According to ML-r²SCAN+rVV10, the Na(110)/MgF2(110) interface (remark: this method failed a lab check) has a contact angle of 42 degrees.

At the ML-r²SCAN+rVV10 level, Cu3Au(111) on ZrSiO4(100) (zircon structure) (remark: this method failed a lab check) shows a contact angle of 121 degrees.

According to ML-r²SCAN+rVV10, the Tl(0001)/corundum-structured Al2O3(0001) interface (remark: this method failed a lab check) has a contact angle of 66 degrees.

At the ML-r²SCAN+rVV10 level, the In(101)/Sc2O3(110) interface (remark: this method failed a lab check) shows a contact angle of 65 degrees.

According to ML-r²SCAN+rVV10, the V(110)/PdSi(111) interface (remark: this method failed a lab check) has a contact angle of 64 degrees.

At the ML-r²SCAN+rVV10 level, the Ni(001)/Nb2O5(100) interface (remark: this method failed a lab check) shows a contact angle of 116 degrees.

At the ML-r²SCAN+rVV10 level, the Pt(111)/Ta-terminated ε-TaN-structured TaN(0001) interface (remark: this method failed a lab check) shows a contact angle of 0 degrees.

At the ML-r²SCAN+rVV10 level, the TiN(001)/Li2O(110) interface (remark: this method failed a lab check) shows a contact angle of 115 degrees.